Surrogate-model predictions

At the estimated r2SCAN+rVV10 level, AgCuS (001) [Cmcm]/AlP (111)A [F-43m] shows a work of separation W_sep of 2.3 J/m².
At the estimated r2SCAN+rVV10 level, Co (111) [Fm-3m]/Y2C3 (110) [I-43d] shows a work of separation W_sep of 2.4 J/m².
According to estimated r2SCAN+rVV10, CuInS2 (110) [I-42d]/Sr3V2O8 (01-12) [R-3m] has a work of separation W_sep of 1 J/m².
At the estimated r2SCAN+rVV10 level, Be (0001) [P6_3/mmc]/MgB2 (10-10) [P6/mmm] shows a work of separation W_sep of 3.4 J/m².
According to estimated r2SCAN+rVV10, I4/mcm Mo2B(211) on P4/mmm FePt(001) has a work of separation W_sep of 5.5 J/m².
At the estimated r2SCAN+rVV10 level, TaB (010) [Cmcm]/Ga2O3 (01-12) [R-3c] (remark: this method failed a lab check: work of separation) shows a work of separation W_sep of 3.2 J/m².
At the estimated r2SCAN+rVV10 level, LaRu2 (100) [Fd-3m]/BaSnF6 (10-10) [R-3] (remark: this method failed a lab check: work of separation) shows a work of separation W_sep of 0.9 J/m².
At the estimated r2SCAN+rVV10 level, ZrO2 (110) [Fm-3m]/ScPdSb (110) [F-43m] shows a work of separation W_sep of 1.7 J/m².
At the estimated r2SCAN+rVV10 level, Ta2N (10-10) [P-31m]/KrF2 (101) [I4/mmm] (remark: this method failed a lab check: work of separation) shows a work of separation W_sep of 7 J/m².
At the estimated r2SCAN+rVV10 level, Cu2GeTe3 (121) [Imm2]/SiO2 (01-11) [P3_221] (remark: this method failed a lab check: work of separation) shows a work of separation W_sep of 0.9 J/m².
At the estimated r2SCAN+rVV10 level, Tm (10-10) [P6_3/mmc]/CaTiO3 (010) [Pnma] (remark: this method failed a lab check: work of separation) shows a work of separation W_sep of 3.1 J/m².
According to estimated r2SCAN+rVV10, V (100) [Im-3m]/Bi2GeO5 (100) [Cmc2_1] (remark: this method failed a lab check: work of separation) has a work of separation W_sep of 4.1 J/m².
According to estimated r2SCAN+rVV10, TaN (100) [Fm-3m]/CdZnTe2 (001) [P-4m2] [zincblende (100)] (remark: this method failed a lab check: work of separation) has a work of separation W_sep of 1.1 J/m².
At the estimated r2SCAN+rVV10 level, Mg2Ge (110) [Fm-3m]/CdZnTe2 (100) [P-4m2] [zincblende (110)] shows a work of separation W_sep of 1.3 J/m².
At the estimated r2SCAN+rVV10 level, Au (100) [Fm-3m]/LaOS (201) [Cmce] (remark: this method failed a lab check: work of separation) shows a work of separation W_sep of 0.9 J/m².
According to estimated r2SCAN+rVV10, Co (110) [Fm-3m]/ZrSi2 (021) [Cmcm] has a work of separation W_sep of 4.1 J/m².
According to estimated r2SCAN+rVV10, P2/c MgWO4(110) on P21/m HfS3(001) has a work of separation W_sep of 0.3 J/m².
At the estimated r2SCAN+rVV10 level, Pnma FeB(110) on Fm-3m TiC(100) shows a work of separation W_sep of 3.1 J/m².
According to estimated r2SCAN+rVV10, HfGe2 (010) [Cmcm]/Bi2GeO5 (100) [Cmc2_1] (remark: this method failed a lab check: work of separation) has a work of separation W_sep of 2.7 J/m².
At the estimated r2SCAN+rVV10 level, MoSi2 (001) [I4/mmm]/LiGa (111) [Fd-3m] shows a work of separation W_sep of 1.8 J/m².
At the estimated r2SCAN+rVV10 level, Fd-3m ZrW2(111) on P63/mmc Nb2GaC(0001) shows a work of separation W_sep of 6.3 J/m².
According to estimated r2SCAN+rVV10, Cmc21 WP2(111) on R-3m RbHoS2(11-20) (remark: this method failed a lab check: work of separation) has a work of separation W_sep of 1.1 J/m².
At the estimated r2SCAN+rVV10 level, Ti5Si3 (10-10) [P6_3/mcm]/Cu2GeS3 (010) [Cc] (remark: this method failed a lab check: work of separation) shows a work of separation W_sep of 3.2 J/m².
According to estimated r2SCAN+rVV10, Pm-3m ZrRu(100) on Fm-3m HfB12(100) has a work of separation W_sep of 5.3 J/m².